Estimated by a model fitted to DFT

Calculations on a single Ti atom replacing Sn with Sn at an interstitial site as its nearest neighbour in rutile SnO2 in P42/mnm with surrogate HSE06 (remark: shallow levels aren't counted) yield a +4/+2 ionization level above the VBM of 2.05 eV. Calculations on an interstitial Li atom directly beside one Lu atom in place of a host Ge atom in diamond-cubic Ge in Fd-3m with ML-HSE06 yield a binding energy for E_F pinned at mid-gap of 0.49 eV. Calculations on Cl replacing a N atom next to O on the N site in wurtzite GaN with estimated HSE06 yield a binding energy in the neutral charge state of 0.27 eV. Calculations on one K atom in place of a host W atom as a nearest neighbour of N occupying one Se site in bulk 2H-WSe2 with estimated HSE06 (remark: shallow levels aren't counted) yield a ε(0/-1) measured down from the conduction band edge of 0.79 eV. Calculations on Ti substituting for Hf paired with a W_Hf substitution in monoclinic HfO2 in P21/c with ML-predicted HSE06 (remark: shallow levels aren't counted) yield a transition level below conduction band (0/-1) of 1.88 eV. Calculations on Fe on In's site next to N on O's site in bixbyite In2O3 with ML-HSE06 (remark: shallow levels aren't counted) yield a +2/+1 thermodynamic level (from VBM) of 1.93 eV. Calculations on an O interstitial beside Na in place of one Ga atom in InGaZnO4 in P2/m (an ordered alloy) with ML-estimated HSE06 (remark: shallow levels aren't counted) yield a charge transition level (0/-1) below the conduction band minimum of 2.06 eV. With ML-HSE06, we obtain for a complex of one K atom in an interstitial position and an interstitial K atom at nearest-neighbour separation in α-quartz SiO2 (remark: shallow levels aren't counted) a transition level above valence band (+2/0) of 5.05 eV. With ML-predicted HSE06, we obtain for the nearest-neighbour configuration of C at a site normally held by Si and a single Ge atom replacing C in zinc-blende SiC (remark: shallow levels aren't counted) a position of the +1/0 level above the VBM of 0.64 eV. With ML-estimated HSE06, we obtain for As on P's site next to Cd on In's site in zinc-blende InP (remark: shallow levels aren't counted) a thermodynamic 0/-1 level above the valence band of 0.18 eV. Calculations on La replacing a Ga atom beside Be on the In site in CuAu-type InGaAs2 (an ordered alloy) with estimated HSE06 yield a binding energy (attraction positive) for Be_In(-1) + La_Ga(0) → Be_In–La_Ga(-1) of 0.34 eV. Calculations on a Cu_i interstitial beside a F_Te substitution in ZnTe in F-43m with surrogate HSE06 yield a binding energy (positive if they attract) (Fermi level at mid-gap) of 0.1 eV.